Rough figures, taken from calculations and perturbed at random.

Estimated energy relative to the main interface site (in place of In, in the seventh atomic layer of InP) for Mg in place of Al or In at the interface of In0.5Al0.5As on InP(001) (1.43×10¹⁴ per cm²) (approximate r²SCAN): 0.0 eV.
What does approximate HSE give for the energy relative to the main interface site (in place of As, in the first atomic layer of In0.25Ga0.75As) of S in place of As at the interface of In0.25Ga0.75As on GaAs(001) (1.56×10¹⁴ per cm²)? about 0.0 eV.
In approximate r²SCAN, the energy relative to the main interface site (in place of Si, in the second atomic layer of Si0.75Ge0.25) associated with Al in place of Ge or Si at the interface of Si on Si0.75Ge0.25(001) (1.66×10¹⁴ per cm²) (remark: the alloy is an ordered stand-in) is 0.03 eV.
Result for Te_As at the In0.5Al0.5As/In0.5Ga0.5As(001) interface (1.44×10¹⁴/cm²), approximate r²SCAN level, energy relative to the main interface site (in place of As, in the second atomic layer of In0.5Al0.5As): 0.29 eV.
With approximate HSE, the energy relative to the main interface site (in place of Ga, in the second atomic layer of GaAs) for Al- or Ga-site Fe at the AlAs-on-GaAs(001) interface (1.56×10¹⁴/cm²) is about 0.0 eV.
